| Crystal | Symmetry | Functional | Predicted energy band gap [eV] |
|---|---|---|---|
| ScBa3SbTeSe3 | P-3 | ML-DFT-HSE06 | 1.1 |
| caesium iodate | P2_1/m | ML-DFT-HSE06 | 4.6 |